1. junction between In0.125Ga0.875As0.5P0.5 and AlP, pseudomorphic on GaAs(001): ML-HSE06 with spin–orbit coupling estimated band gap E_g of In0.125Ga0.875As0.5P0.5 1.63 eV
2. CaAcMnFeO6 (Pc): ML-DFT-HSE06 magnetization M 0.760 Bohr magnetons per atom